Estimates for ideal, clean interfaces

* LiTl(110) [Pm-3m] grown on MgV<sub>2</sub>O<sub>6</sub>(001) [C2/m]: estimated r²SCAN+rVV10 (remark: this method failed a lab check: work of separation) W<sub>sep</sub> 0.85 J/m^2
* Fm-3m Al(110) on Immm V3B4(001): estimated r²SCAN+rVV10 W<sub>sep</sub> 3.89 J/m^2
* K<sub>2</sub>S<sub>3</sub>(010) [Cmc2<sub>1</sub>] grown on Zr<sub>3</sub>GeO<sub>8</sub>(001) [I-42m]: estimated r²SCAN+rVV10 W<sub>sep</sub> 0.64 J/m^2
* Cu(100) [Fm-3m] grown on PtSi(101) [Pnma]: estimated r²SCAN+rVV10 W<sub>sep</sub> 2.96 J/m^2
* NbGa<sub>3</sub>(001) [I4/mmm] grown on PdCu<sub>3</sub>(100) [Pm-3m]: estimated r²SCAN+rVV10 W<sub>sep</sub> 3.99 J/m^2
* TbMg(111) [Pm-3m] grown on RuSi(110) [P2<sub>1</sub>3]: estimated r²SCAN+rVV10 (remark: this method failed a lab check: work of separation) W<sub>sep</sub> 3.25 J/m^2
* Pnma TiB(101) on Fm-3m LaSe(100): estimated r²SCAN+rVV10 W<sub>sep</sub> 1.89 J/m^2
* MnIr(110) [P4/mmm] grown on Ta<sub>3</sub>AlC<sub>2</sub>(0001) [P6<sub>3</sub>/mmc]: estimated r²SCAN+rVV10 W<sub>sep</sub> 5.26 J/m^2
* Ibam Ba2ZnAs2(110) on P-3m1 La2O2Se(01-11): estimated r²SCAN+rVV10 W<sub>sep</sub> 0.54 J/m^2
* MnPt(001) [P4/mmm] grown on Sb<sub>2</sub>Se<sub>3</sub>(101) [Pnma]: estimated r²SCAN+rVV10 (remark: this method failed a lab check: work of separation) W<sub>sep</sub> 1.97 J/m^2
* ZrPtGe(001) [Pnma] grown on PtTe<sub>2</sub>(0001) [P-3m1]: estimated r²SCAN+rVV10 W<sub>sep</sub> 1.41 J/m^2
* Na(100) [Im-3m] grown on V<sub>3</sub>B<sub>4</sub>(112) [Immm]: estimated r²SCAN+rVV10 W<sub>sep</sub> 1.19 J/m^2
* CsPbCl<sub>3</sub>(100) [Pm-3m] grown on TlCl(110) [Pm-3m]: estimated r²SCAN+rVV10 W<sub>sep</sub> 0.42 J/m^2
* Pm-3m AuZn(110) on Pm-3m HfIr3(100): estimated r²SCAN+rVV10 W<sub>sep</sub> 3.86 J/m^2
* SrNiF<sub>6</sub>(11-20) [R-3m] grown on MoS<sub>2</sub>(0001) [R3m]: estimated r²SCAN+rVV10 W<sub>sep</sub> 0.35 J/m^2
* Os(10-11) [P6<sub>3</sub>/mmc] grown on NbAu<sub>2</sub>(10-11) [P6/mmm]: estimated r²SCAN+rVV10 W<sub>sep</sub> 4.86 J/m^2
* TbHg(111) [Pm-3m] grown on InSb(111)A [F-43m]: estimated r²SCAN+rVV10 (remark: this method failed a lab check: work of separation) W<sub>sep</sub> 2.04 J/m^2
* TlCl(110) [Pm-3m] grown on Ag<sub>2</sub>BaS<sub>2</sub>(0001) [P-3m1]: estimated r²SCAN+rVV10 W<sub>sep</sub> 0.6 J/m^2
* RuO<sub>2</sub>(110) [P4<sub>2</sub>/mnm] grown on Ni<sub>3</sub>Sn<sub>4</sub>(001) [C2/m]: estimated r²SCAN+rVV10 W<sub>sep</sub> 1.95 J/m^2
* Co(111) [Fm-3m] grown on RuO<sub>2</sub>(110) [P4<sub>2</sub>/mnm]: estimated r²SCAN+rVV10 W<sub>sep</sub> 2.49 J/m^2
* Fm-3m Rh2P(111) on F-43m GaSb(110): estimated r²SCAN+rVV10 (remark: this method failed a lab check: work of separation) W<sub>sep</sub> 1.57 J/m^2
* Nd(0001) [P6<sub>3</sub>/mmc] grown on Ir(111) [Fm-3m]: estimated r²SCAN+rVV10 W<sub>sep</sub> 4.31 J/m^2
* Ta<sub>2</sub>B(101) [I4/mcm] grown on Gd<sub>3</sub>BiO<sub>3</sub>(100) [C2/m]: estimated r²SCAN+rVV10 (remark: this method failed a lab check: work of separation) W<sub>sep</sub> 2.91 J/m^2
* RuB<sub>2</sub>(110) [Pmmn] grown on HfH<sub>2</sub>(112) [I4/mmm]: estimated r²SCAN+rVV10 W<sub>sep</sub> 3.14 J/m^2